{"formula": "Co2Ni2Se5", "sg": "P6_3/mmc, no. 194", "xc": "ML-r²SCAN+rVV10", "predicted band gap [eV]": 0.00}